{"compound": "MnZn", "space_group": "P4/mmm", "system": "neutral manganese monovacancy, at the Mn-rich extreme", "method": "ML-DFT (r2SCAN)", "formation energy [eV]": 1.2}
{"compound": "bcc chromium metal", "system": "Sn in dilute solid solution", "method": "ML-DFT (r2SCAN)", "solution enthalpy referenced to the pure solute element [eV]": 1.1}